Estimated by a model fitted to DFT

Formula & Symmetry & Case & Theory & Result \\
\hline
gallium nitride (GaN) & - & Ge-Hf pair (GeGa–HfGa) & ML-HSE06 hybrid DFT & binding energy (positive if they attract) (Ge_Ga(+1) + Hf_Ga(+1) → Ge_Ga–Hf_Ga(+2)) -0.44 eV \\
zircon-type ZrSiO4 & - & C-Cl pair (C_O–Cl_i) & ML-estimated HSE06 hybrid DFT & binding energy (positive if they attract) (Fermi level at mid-gap) 2.61 eV \\
zinc-blende ZnS & F-43m & Ba on Zn's site next to interstitial H & ML-HSE06 hybrid DFT & binding energy (positive if they attract) (Fermi level at mid-gap) 0.42 eV \\
4H-silicon carbide & - & complex formed by Mg incorporated on the C sublattice and vanadium incorporated on the Si sublattice & ML-estimated HSE06 hybrid DFT & binding energy (positive if they attract) (Mg_C(-1) + vanadium_Si(0) → Mg_C–vanadium_Si(-1)) 1.73 eV \\